Neural-network predictions for possibly hypothetical materials (not first-principles results):

[ML-r²SCAN+rVV10 with HSE06 band edges] monoclinic bismuth vanadate (010) on cubic copper(I) chloride (110): valence band offset ΔE_v (positive if lower in CuCl) = -2.02 eV
[an ML model of the study of adsorption in HSE06+D4 (starting from r²SCAN's structures)] (112) Zn₅Ca₇O₁₂ surface [P4/mmm]: adsorption energy of hydrogen from HSE06 with the D4 dispersion correction = -1.11 eV
[ML-r²SCAN with HSE06 band edges] BiVO4 [I41/amd], Y on V's site (remark: further charges may be stable): E(0/+) - E_VBM = 0.71 eV
[ML-r²SCAN] V₃NbTa₆O₂₅ [I-4]: static relative permittivity = 39.9
[ML-r²SCAN] Ti₄PN₂ [Cmcm]: predicted band gap E_g = 0.00 eV
[ML-r²SCAN+U] OsNi₇O₈ [Fmm2]: heat of formation = -0.97 eV atom⁻¹
[ML-r²SCAN] Zn₃Ag₄Sr₂ [Fmmm]: Drude plasma energy ħΩ_p = 4.94 eV
[ML-r²SCAN] ZrLa₂N₂S₂ [I4/mmm]: predicted band gap E_g = 1.05 eV
[ML-r²SCAN] (011) KBC₇ surface [Pmmm]: E_vac − E_F = 3.23 eV
[ML-DD-RSH-CAM] Sb₂Te₂S [R-3m], Vac_S defect (remark: further charges may be stable): E(0/+) - E_VBM = 0.31 eV
[ML-r²SCAN with hybrid band edges] Sc₀.₈Dy₀.₂O₂.₀₆N₀.₂₃ on 4H-SiC (remark: a learned potential made the glass; this method failed a lab check; 4f levels left out): conduction band offset ΔE_c (positive if lower in 4H-SiC) = 0.37 eV
[ML-r²SCAN] RbSrFe2Ni2P4 [P4/mmm]: Drude plasma energy ħΩ_p = 2.85 eV
[ML-r²SCAN+rVV10] NpSc₂K₂S₆ [C2/m]: effective hole mass = 12.0 m0
[ML-r²SCAN] Al₃B₈ [Immm]: B_0 = 185 GPa
[ML-r²SCAN+rVV10] Sr₃SbTe₂ [P-3m1]: heat of formation = -1.68 eV atom⁻¹
[ML-r²SCAN] AlZr₄SiN₂ [P-6m2]: Drude plasma energy ħΩ_p = 3.94 eV